* monoclinic AlZnAgSe₃ (No. 8): ML-r2SCAN and r2SCAN+rVV10 highest polar longitudinal optical phonon frequency 408 cm^-1
* rhombohedral Cu₃BeO₆H₆F₂ (No. 166): ML-r2SCAN and HSE06 highest polar longitudinal optical phonon frequency 3727 cm^-1
* orthorhombic Ag₃Na₂B₅S₁₀ (No. 17): ML-r2SCAN+rVV10 and r2SCAN highest polar longitudinal optical phonon frequency 885 cm^-1
* tetragonal BeGeN₂ (No. 122): ML-r²SCAN highest polar longitudinal optical phonon frequency 941 cm^-1